# Estimates from a network trained on simulations for possibly hypothetical materials (not simulated directly)

| formula | symmetry | case | method | remark | result |
|---|---|---|---|---|---|
| YBTe3O12 | C2/c | N on O's site, in the growth that favours it most | ML-r2SCAN with HSE06 band edges | further charges may be stable | formation energy for EF in the middle of the band gap 4.87 eV |
| Y4Si3H4Br4F10 | Pm | - | ML-r²SCAN | - | average electron effective mass 2.70 m_e |